Surrogate-model predictions

{"formula": "TiAlN2(110) (P4/mmm) [rock salt (100)] on SiC2N4(100) (Pn-3m)", "xc": "ML-estimated r²SCAN+rVV10", "remark": "this method failed a lab check: work of separation", "work of separation [J/m²]": 1.48}
{"formula": "Sb2Te(0001) (P-3m1) on Ge4As2Te7(0001) (R-3m)", "xc": "ML-estimated r²SCAN+rVV10", "remark": "this method failed a lab check: work of separation", "work of separation [J/m²]": 0.36}
{"formula": "TiSe2(0001) (P-3m1) on HfIr3(111) (Pm-3m)", "xc": "ML-estimated r²SCAN+rVV10", "work of separation [J/m²]": 1.81}
{"formula": "LiTl(110) (Pm-3m) on WTe2(001) (Pmn21)", "xc": "ML-estimated r²SCAN+rVV10", "work of separation [J/m²]": 0.62}
{"formula": "W(111) (Pm-3n) on MgI2(0001) (P-3m1)", "xc": "ML-estimated r²SCAN+rVV10", "remark": "this method failed a lab check: work of separation", "work of separation [J/m²]": 0.84}
{"formula": "ThGe(100) (Fm-3m) on PdGa(100) (P213)", "xc": "ML-estimated r²SCAN+rVV10", "work of separation [J/m²]": 2.01}
{"formula": "CdSnP2(101) (I-42d) on CuInSe2(101) (I-42d)", "xc": "ML-estimated r²SCAN+rVV10", "work of separation [J/m²]": 0.87}
{"formula": "YSi2(001) (I41/amd) on PdSi(101) (Pnma)", "xc": "ML-estimated r²SCAN+rVV10", "work of separation [J/m²]": 2.11}
{"formula": "Nb5Se4(110) (I4/m) on LaSe(100) (Fm-3m)", "xc": "ML-estimated r²SCAN+rVV10", "work of separation [J/m²]": 1.02}
{"formula": "Pm-3m YZn(100) on Cmcm Ca3VN3(100)", "xc": "ML-estimated r²SCAN+rVV10", "remark": "this method failed a lab check: work of separation", "work of separation [J/m²]": 1.41}
{"formula": "RbI(100) (Fm-3m) on LaAlO3(110) (Pm-3m)", "xc": "ML-estimated r²SCAN+rVV10", "work of separation [J/m²]": 0.33}
{"formula": "Fm-3m NbC(100) on Pn-3m SiC2N4(110)", "xc": "ML-estimated r²SCAN+rVV10", "remark": "this method failed a lab check: work of separation", "work of separation [J/m²]": 0.64}
{"formula": "Sr2Nb5O9(001) (P4/mmm) on Rb2P3(111) (Fmmm)", "xc": "ML-estimated r²SCAN+rVV10", "remark": "this method failed a lab check: work of separation", "work of separation [J/m²]": 0.63}
{"formula": "Cr(110) (Im-3m) on TaRu(110) (P4/mmm)", "xc": "ML-estimated r²SCAN+rVV10", "work of separation [J/m²]": 4.65}
{"formula": "Ag2GeS3(110) (Cmc21) on SrF2(111) (Fm-3m)", "xc": "ML-estimated r²SCAN+rVV10", "work of separation [J/m²]": 0.37}
{"formula": "CoSi2(111) (Fm-3m) on MgCu2(111) (Fd-3m)", "xc": "ML-estimated r²SCAN+rVV10", "work of separation [J/m²]": 2.98}
{"formula": "P-6m2 WC(10-11) on Pm-3m CuAu3(111)", "xc": "ML-estimated r²SCAN+rVV10", "work of separation [J/m²]": 3.22}
{"formula": "Cr3Si(100) (Pm-3n) on AlSb(100) (F-43m)", "xc": "ML-estimated r²SCAN+rVV10", "remark": "this method failed a lab check: work of separation", "work of separation [J/m²]": 2.82}
{"formula": "P6/mmm ScB2(10-11) on P6/mmm TiB2(10-12)", "xc": "ML-estimated r²SCAN+rVV10", "work of separation [J/m²]": 3.37}
{"formula": "YSi2(001) (I41/amd) on V3B4(001) (Immm)", "xc": "ML-estimated r²SCAN+rVV10", "work of separation [J/m²]": 3.96}
{"formula": "I4/mmm Pt2Si(100) on R-3m RbTmO2(0001)", "xc": "ML-estimated r²SCAN+rVV10", "remark": "this method failed a lab check: work of separation", "work of separation [J/m²]": 0.49}
{"formula": "Fm-3m Ni(100) on Fm-3m Ca(110)", "xc": "ML-estimated r²SCAN+rVV10", "work of separation [J/m²]": 2.62}
{"formula": "Cu(111) (Fm-3m) on ZrMo2(111) (Fd-3m)", "xc": "ML-estimated r²SCAN+rVV10", "work of separation [J/m²]": 3.94}
{"formula": "Pmn21 Ag3PS4(100) on I41/a CaMoO4(101)", "xc": "ML-estimated r²SCAN+rVV10", "work of separation [J/m²]": 0.51}
{"formula": "Pm-3m YPt3(111) on I-42d CuAlSe2(103)", "xc": "ML-estimated r²SCAN+rVV10", "remark": "this method failed a lab check: work of separation", "work of separation [J/m²]": 1.96}
{"formula": "Pd(001) on SiO2(101) (α-cristobalite structure)", "xc": "ML-estimated r²SCAN+rVV10", "remark": "this method failed a lab check: a work of adhesion's change between two substrates", "work of separation [J/m²]": 0.37}
{"formula": "PdTe2(0001) (P-3m1) on Pt(111) (Fm-3m)", "xc": "ML-estimated r²SCAN+rVV10", "work of separation [J/m²]": 2.28}
{"formula": "SrGa4(112) (I4/mmm) on AlTi4N3(0001) (P63/mmc)", "xc": "ML-estimated r²SCAN+rVV10", "work of separation [J/m²]": 3.1}
{"formula": "CoAl(110) (Pm-3m) on TiO2(100) (P42/mnm)", "xc": "ML-estimated r²SCAN+rVV10", "remark": "this method failed a lab check: work of separation", "work of separation [J/m²]": 1.32}
{"formula": "Mo3Ga(111) (Pm-3n) on CdS(10-10) (P63mc)", "xc": "ML-estimated r²SCAN+rVV10", "remark": "this method failed a lab check: work of separation", "work of separation [J/m²]": 2.06}
{"formula": "ZrS(001) (P4/nmm) on NbGa3(101) (I4/mmm)", "xc": "ML-estimated r²SCAN+rVV10", "work of separation [J/m²]": 1.11}
{"formula": "RbBr(100) (Fm-3m) on K2PtCl6(100) (Fm-3m)", "xc": "ML-estimated r²SCAN+rVV10", "work of separation [J/m²]": 0.18}